# Values estimated by a neural network for known or invented materials (not calculations)

ML-DFT (r2SCAN) run on interface between ZrRh3 and germanium(111) finished: interface energy = 0.02 J/m²
ML-DFT (r2SCAN) run on La5Si3N (P63/mcm), (10-12) surface finished: work function = 2.41 eV
ML-r2SCAN+rVV10 with HSE06 band edges run on monolayer molybdenum diselenide/zirconium silicon selenide (remark: this method failed a lab check) finished: electron barrier = 1.19 eV
ML-DFT (r2SCAN) run on rhenium in titanium at 600 K finished: free energy of segregation to grain boundaries = -0.44 eV